Predictions of a model fitted to DFT for known or invented materials (not calculations)

| formula | symmetry | functional | result |
|---|---|---|---|
| Zr16Al47Si | I4/mmm | ML-r2SCAN | magnetization M 0.000 μB per atom |
| NaHgAsS4 | I-4 | ML-r2SCAN+rVV10 shifted to the HSE06 gap | limiting efficiency of a 0.5-micrometre-thick solar cell based on the direct absorption spectrum 5.1 % |